In3ScN4 (121) in P2/c, No. 13, from the bulk band edges by ML-HSE06 → E_vac − E_VBM 5.02 eV
magnesium ferrite (001) in Cmcm, No. 63, from the bulk band edges by ML-HSE06 → E_vac − E_VBM 7.26 eV
copper(I) sulfate (102) in I41/amd, No. 141, from the bulk band edges by ML-r²SCAN+U → E_vac − E_VBM 5.53 eV
CsBa(NH2)3 (010) in P21/c, No. 14, from the bulk band edges by ML-r2SCAN → E_vac − E_VBM 3.39 eV
YScSe3 (121) in Pnma, No. 62, from the bulk band edges by ML-r2SCAN → E_vac − E_VBM 5.81 eV
Ba6Tl2PoPtO10 (20-1) in C2/c, No. 15, from the bulk band edges by ML-HSE06 → E_vac − E_VBM 3.53 eV
Ca2GaTaO6 in C2/m, (111) surface, from the bulk band edges by ML-r2SCAN → E_vac − E_VBM 7.09 eV
Hg2MgS3 (110) in Cmc21, No. 36, from the bulk band edges by ML-r2SCAN → E_vac − E_VBM 6.16 eV
WMoSe4 (010) in Cmc21, No. 36, from the bulk band edges by ML-r2SCAN → E_vac − E_VBM 5.10 eV
sodium bismuth fluoride (101) in I41/amd, No. 141, from the bulk band edges by ML-r2SCAN → E_vac − E_VBM 7.14 eV
Ra4RhTaO8 (100) in Cmmm, No. 65, from the bulk band edges by ML-HSE06 → E_vac − E_VBM 3.02 eV
Cs2MgI4 (001) in P21/m, No. 11, from the bulk band edges by ML-HSE06 → E_vac − E_VBM 5.96 eV
MgCrO4 in Cmcm, (011) surface, from the bulk band edges by ML-HSE06 → E_vac − E_VBM 9.30 eV
K2MnSe2 (011) in Ibam, No. 72, from the bulk band edges by ML-HSE06 → E_vac − E_VBM 4.11 eV
BaCu3O4 (010) in Pnma, No. 62, from the bulk band edges by ML-HSE06 → E_vac − E_VBM 5.18 eV
nickel carbonate (100) in Pnma, No. 62, from the bulk band edges by ML-r²SCAN+U → E_vac − E_VBM 7.57 eV
CuSn2O2(PO4)2 (10-2) in P21/c, No. 14, from the bulk band edges by ML-HSE06 → E_vac − E_VBM 8.84 eV
MgSc2ZrO6 (111) in Ibca, No. 73, from the bulk band edges by ML-HSE06 → E_vac − E_VBM 7.52 eV
ZnAlON (11-20) in R3m, No. 160, from the bulk band edges by ML-HSE06 → E_vac − E_VBM 6.47 eV
Cu2ZnSiTe2Se2 (110) in Fmm2, No. 42, from the bulk band edges by ML-r2SCAN → E_vac − E_VBM 4.98 eV
CaSb2O4 (210) in Pnma, No. 62, from the bulk band edges by ML-HSE06 → E_vac − E_VBM 5.92 eV
Al2S3 in Cc, (010) surface, from the bulk band edges by ML-HSE06 → E_vac − E_VBM 6.86 eV
Rb2ThF6 (10-10) in P321, No. 150, from the bulk band edges by ML-HSE06 → E_vac − E_VBM 8.65 eV
Ge2As2S7 (001) in Fdd2, No. 43, from the bulk band edges by ML-r2SCAN → E_vac − E_VBM 6.41 eV
Y3LaTe6 (110) in P-1, No. 2, from the bulk band edges by ML-HSE06 → E_vac − E_VBM 5.56 eV
Zn5TeSe4 (11-20) in R3m, No. 160, from the bulk band edges by ML-HSE06 → E_vac − E_VBM 5.42 eV
CsAg2TaS4 (011) in Ama2, No. 40, from the bulk band edges by ML-r²SCAN+rVV10 → E_vac − E_VBM 4.91 eV
cadmium pyroarsenate (01-1) in P-1, No. 2, from the bulk band edges by ML-r2SCAN → E_vac − E_VBM 7.89 eV
SnSi3O8 (001) in Immm, No. 71, from the bulk band edges by ML-HSE06 → E_vac − E_VBM 8.86 eV
Ba4ZrO6 in R-3c, (01-12) surface, from the bulk band edges by ML-HSE06 → E_vac − E_VBM 3.18 eV
GdGaAl34N36 (10-10) in P3m1, No. 156, from the bulk band edges by ML-r2SCAN → E_vac − E_VBM 5.76 eV
LiAgPdPtF10 (101) in C2/c, No. 15, from the bulk band edges by ML-r2SCAN → E_vac − E_VBM 7.82 eV